{"compound": "Ac6Sc3In2BiS18", "space_group": "F-43m, cubic", "system": "(100)-oriented surface", "method": "ML-r²SCAN+rVV10", "ionization energy [eV]": 5.34}
{"compound": "Ca2PO3N", "space_group": "Pnma, orthorhombic", "system": "(010)-oriented surface", "method": "ML-r²SCAN+rVV10", "ionization energy [eV]": 5.46}
{"compound": "Cd2TiSiO6", "space_group": "P21/c", "system": "(201) surface", "method": "ML-DFT-r2SCAN", "ionization energy [eV]": 6.78}
{"compound": "PaCoSn", "space_group": "F-43m, cubic", "system": "(110)-oriented surface", "method": "ML-DFT-r2SCAN", "ionization energy [eV]": 3.81}
{"compound": "CuMnO3", "space_group": "R-3, rhombohedral", "system": "(01-12)-oriented surface", "method": "ML-r²SCAN+U+rVV10", "ionization energy [eV]": 6.40}
{"compound": "MoSiO5", "space_group": "P4/mnc, tetragonal", "system": "(102)-oriented surface", "method": "ML-DFT-r2SCAN", "ionization energy [eV]": 8.25}
{"compound": "GaNbN2", "space_group": "R3m, rhombohedral", "system": "(11-20)-oriented surface", "method": "ML-DFT-r2SCAN", "ionization energy [eV]": 4.02}
{"compound": "NaLiCr2AgO8", "space_group": "R3m", "system": "(0001) surface", "method": "ML-r²SCAN+U+rVV10", "ionization energy [eV]": 6.81}
{"compound": "MgSeO4", "space_group": "I-4", "system": "(102) surface", "method": "ML-r²SCAN+rVV10", "ionization energy [eV]": 8.45}
{"compound": "Ga2SiSe", "space_group": "I-42d, tetragonal", "system": "(110)-oriented surface", "method": "ML-r²SCAN+rVV10", "ionization energy [eV]": 5.23}
{"compound": "Rb6Se2S", "space_group": "P-3, trigonal", "system": "(0001)-oriented surface", "method": "ML-r²SCAN+rVV10", "ionization energy [eV]": 2.72}
{"compound": "K2SiTe4", "space_group": "P21/c", "system": "(100) surface", "method": "ML-DFT-r2SCAN", "ionization energy [eV]": 4.70}
{"compound": "ordered In0.5Al0.5Sb", "space_group": "I-42d, tetragonal", "system": "(110)-oriented surface", "method": "ML-DFT-r2SCAN", "ionization energy [eV]": 4.97}
{"compound": "Mg2CdZn2S5", "space_group": "P1", "system": "(1-12) surface", "method": "ML-DFT-r2SCAN", "ionization energy [eV]": 6.54}
{"compound": "GeBi2TeSe2", "space_group": "P212121", "system": "(021) surface", "method": "ML-r²SCAN+D4", "ionization energy [eV]": 4.92}
{"compound": "GaTi2TaO8", "space_group": "P2_1/m, monoclinic", "system": "(11-2)-oriented surface", "method": "ML-r²SCAN+rVV10", "ionization energy [eV]": 7.61}